Estimates, from a fitted model

ML-estimated band gap [electron volts]
LaZn2H7Pd = 1.8
SnBr0.7I0.3F (P4/nmm) = 3.0
K2La2As2S9 = 2.6
BaCuSe0.6S0.4F = 3.0
NiBaSO = 1.0
AlHo4SbS9 = 2.2
ZrLi2Ba2S5 = 2.3
Cu4Be3Si3SO12 (P-43n) = 3.6
PrLu0.95Y0.05Se3 = 1.5
NiOsBa2S6 = 0.39
Sc1.9Co0.1O3 = 4.3
SnZr0.48Ti0.52Se3 = 0.73
Ir2MgSe4 (Fd-3m) = 1.2
CrKPO5 = 1.6
BaAsS3 (P2_1/c) = 2.8
In0.05Ga0.95As0.2P0.8 = 2.1